Approximate values: calculated results with some random noise added.

For Va_In-mediated Hf_In diffusion in InP (#216, zinc-blende, q = -2), the top of the highest hop in which the guest moves expected from approximate r²SCAN is about 1.7 eV.
If approximate r²SCAN is used for Va_Ti-mediated Al_Ti diffusion in Ti (#194, hcp), the resulting top of the highest hop in which the guest moves is about 1.1 eV.
The approximate r²SCAN number for the top of the highest hop in which the guest moves of Va_Ta-mediated Al_Ta diffusion in TaN (#187, WC-type) (remark: 2 of the search's elastic bands or relaxations gave no result, which could hide a lower path) is about 1.48 eV.
Within the approximate HSE approximation, the top of the highest hop in which the guest moves for Va_O-mediated F_O diffusion in La2O3 (#164, hexagonal, q = +3) (remark: The guest and the vacancy have formal charges of one sign, so they may repel, and be kept together only by the definition) takes the value 0.23 eV.
The approximate r²SCAN functional places the top of the highest hop in which the guest moves for Va_As-mediated Se_As diffusion in GaAs (#216, zinc-blende, q = +2) (remark: The guest and the vacancy have formal charges of one sign, so they may repel, and be kept together only by the definition) at 1.9 eV.
For Va_Si-mediated Se_Si diffusion in SiC (#186, 4H, q = +1, unpaired electrons: 1), the top of the highest hop in which the guest moves expected from approximate HSE is 6.44 eV.
Using approximate r²SCAN, we find that the top of the highest hop in which the guest moves for Va_Al-mediated Pd_Al diffusion in Al (#225, fcc) is 1.2 eV.
For Va_O-mediated Cl_O diffusion in Ga2O3 (#12, β-phase, q = +3) (remark: The guest and the vacancy have formal charges of one sign, so they may repel, and be kept together only by the definition), the top of the highest hop in which the guest moves expected from approximate HSE is about 0.97 eV.
The approximate HSE number for the top of the highest hop in which the guest moves of Va_Mg-mediated In_Mg diffusion in MgO (#225, rock-salt, q = -1) is 2.51 eV.
The top of the highest hop in which the guest moves that approximate HSE assigns to Va_Si-mediated Te_Si diffusion in SiC (#216, 3C, q = 0) (remark: r2SCAN's barrier changed by +0.47 eV from the smaller supercell to the larger, so it may not be converged in the cell's size; The program warned of excitonic_instability at the lowest form or on the highest hop, so an electronic state may not be the lowest; At the highest saddle the closed shell isn't the lowest electronic state) is 4.5 eV.
Turning to Va_O-mediated F_O diffusion in ZnO (#186, wurtzite, q = +3) (remark: The guest and the vacancy have formal charges of one sign, so they may repel, and be kept together only by the definition; The lowest form's or the saddle's largest moves, in the smaller cell and then in HSE06, add up to over 0.8 Å, so HSE06's value is less sure), the approximate r²SCAN top of the highest hop in which the guest moves amounts to about 1.21 eV.
The top of the highest hop in which the guest moves obtained with approximate r²SCAN for Va_Se-mediated N_Se diffusion in WSe2 (#194, bulk 2H, q = -1) is 3.22 eV.
